Estimated by a model fitted to DFT

[estimated r2SCAN+rVV10] P6/mmm LaGa2(0001) on R-3m CaCN2(01-12) (remark: this method failed a lab check: work of separation): work of separation = 0.98 J/m²
[estimated r2SCAN+rVV10] film of P2₁/c MoO₂(101̄) on Im3̄m Cs(110): work of separation = 1.43 J/m²
[estimated r2SCAN+rVV10] film of P6₃/mmc Co(101̄0) on Pm3̄m CoAl(110): work of separation = 4.14 J/m²
[estimated r2SCAN+rVV10] R-3m PdCoO2(01-12) on I-42d CuInTe2(110) (remark: this method failed a lab check: work of separation): work of separation = 1 J/m²
[estimated r2SCAN+rVV10] P63/mmc Os(0001) on R-3m PtTe(0001): work of separation = 1.87 J/m²
[estimated r2SCAN+rVV10] film of Im3̄m Cs(100) on Fm3̄m Al(100): work of separation = 0.61 J/m²
[estimated r2SCAN+rVV10] film of Fm3̄m Cs₂TeCl₆(110) on P4/mmm K₂PdCl₄(201): work of separation = 0.33 J/m²
[estimated r2SCAN+rVV10] Sb(0001)/PtCoO₂(112̄0) interface (remark: this method has passed no lab check, and failed one on pairs that react): work of separation = 1.42 J/m²
[estimated r2SCAN+rVV10] film of Pnma Ru₂Si(001) on P4₂/mnm MnF₂(100) (remark: this method failed a lab check: work of separation): work of separation = 0.84 J/m²
[estimated r2SCAN+rVV10] I4/mmm HfH2(101) on C2/m Ni3Sn4(001): work of separation = 2.09 J/m²
[estimated r2SCAN+rVV10] film of F4̄3m CuCl(110) on F4̄3m CdSe(110): work of separation = 0.32 J/m²
[estimated r2SCAN+rVV10] film of P4/mmm MnPd(110) on P3̄m1 CaMg₂N₂(0001) (remark: this method failed a lab check: work of separation): work of separation = 1.53 J/m²
[estimated r2SCAN+rVV10] Pca21 Bi2MoO6(100) on Aem2 Bi2TeO5(100): work of separation = 0.53 J/m²
[estimated r2SCAN+rVV10] film of Fm3̄m Ag(100) on P4₂/m PdS(001) (remark: this method failed a lab check: work of separation): work of separation = 1.67 J/m²
[estimated r2SCAN+rVV10] film of R3̄m Sb₂Te₃(0001) on R3̄c Ga₂O₃(0001): work of separation = 0.4 J/m²
[estimated r2SCAN+rVV10] Rh(111) on NiGe(011) (MnP structure) (remark: this method has passed no lab check, and failed one on pairs that react): work of separation = 3.35 J/m²
[estimated r2SCAN+rVV10] film of P4₂/mnm MgF₂(110) on P3̄m1 Er₂O₂Se(0001): work of separation = 0.88 J/m²
[estimated r2SCAN+rVV10] RuAl(110)/OsO₂(110) interface (remark: this method has passed no lab check, and failed one on pairs that react): work of separation = 2.78 J/m²
[estimated r2SCAN+rVV10] film of I4₁md NbP(103) on I4̄2d CuPN₂(101) (remark: this method failed a lab check: work of separation): work of separation = 1.99 J/m²
[estimated r2SCAN+rVV10] film of Fd3̄m LaMg₂(110) on Im3̄m Li(110): work of separation = 1.33 J/m²
[estimated r2SCAN+rVV10] film of Pm3̄m Mg₃NF₃(100) on R3̄m NiCl₂(0001): work of separation = 0.43 J/m²
[estimated r2SCAN+rVV10] film of I4/mcm Ta₂Si(101) on P4₂/mmc PtS(101) (remark: this method failed a lab check: work of separation): work of separation = 2.84 J/m²
[estimated r2SCAN+rVV10] film of P6₃/m Ti₃Se₄(101̄0) on P4/mcc TaTe₄(100): work of separation = 0.94 J/m²
[estimated r2SCAN+rVV10] film of Fd3̄m TiW(111) [bcc (111)] on F4̄3m ZnS(111)A (remark: this method failed a lab check: work of separation): work of separation = 2.79 J/m²